trigonal Bi2Sn2Te5 (P-3m1, #164) / ML-r²SCAN+rVV10 / vibrational free energy at 200 K -31.4 meV per atom
hexagonal DyPtSn (P-62m, #189) / ML-r2SCAN / vibrational free energy at 200 K -13.6 meV per atom
tetragonal YHf3As2 (I4mm, #107) / ML-r2SCAN / vibrational free energy at 200 K 0.8 meV per atom
tetragonal TeAgSb (P4/nmm, #129) / ML-r2SCAN / vibrational free energy at 200 K -30.9 meV per atom
trigonal Ca2SrSi6O12N2 (P-3, #147) / ML-r2SCAN / vibrational free energy at 200 K 84.9 meV per atom
hexagonal Li2YInAu2 (P63/mmc, #194) / ML-r2SCAN / vibrational free energy at 200 K -2.7 meV per atom
orthorhombic NdNiCa3 (Pnma, #62) / ML-r²SCAN+U / vibrational free energy at 200 K -12.7 meV per atom
hexagonal Pt5Al6O12 (P-62m, #189) / ML-r2SCAN / vibrational free energy at 200 K 68.8 meV per atom
Ba2Cu2GeF12 (P-1) / ML-r2SCAN / vibrational free energy at 200 K 32.6 meV per atom
KBe4As3 (P4/mmm) / ML-r²SCAN+rVV10 / vibrational free energy at 200 K 38.4 meV per atom
AuScSi2O6 (C2/c) / ML-r2SCAN / vibrational free energy at 200 K 73.8 meV per atom
orthorhombic Zn2In (Pnma, #62) / ML-r2SCAN / vibrational free energy at 200 K -18.4 meV per atom
tetragonal LuSbW2O10 (P-4m2, #115) / ML-r2SCAN / vibrational free energy at 200 K 58.5 meV per atom
orthorhombic BaLaAl3O7 (Cmm2, #35) / ML-r2SCAN / vibrational free energy at 200 K 64.3 meV per atom
rhombohedral Mg4Se3O (R3m, #160) / ML-r²SCAN+rVV10 / vibrational free energy at 200 K 24.0 meV per atom
orthorhombic Ni2Pt3 (Immm, #71) / ML-r2SCAN / vibrational free energy at 200 K 2.0 meV per atom
Cs3Nb(O2)4 (I-42m) / ML-r2SCAN / vibrational free energy at 200 K 31.9 meV per atom
monoclinic Cu2H27C17N5Cl4O12 (C2/c, #15) / ML-r2SCAN / vibrational free energy at 200 K 188.6 meV per atom
tremolite (Ca2Mg5Si8O22(OH)2) / ML-r2SCAN / vibrational free energy at 200 K 97.5 meV per atom
monoclinic AgInTeSe (Cc, #9) / ML-r²SCAN+rVV10 / vibrational free energy at 200 K -20.8 meV per atom
orthorhombic Th2ZrCr3Ag3S12 (Cmm2, #35) / ML-r²SCAN+rVV10 / vibrational free energy at 200 K 14.8 meV per atom
monoclinic BaNb2O6 (P21/c, #14) / ML-r2SCAN / vibrational free energy at 200 K 52.6 meV per atom
cubic OsSbSe (P213, #198) / ML-r²SCAN+rVV10 / vibrational free energy at 200 K 11.2 meV per atom
C14H24Cl12CdN8Nb6 (Fm-3m) / ML-r²SCAN+rVV10 / vibrational free energy at 200 K 158.7 meV per atom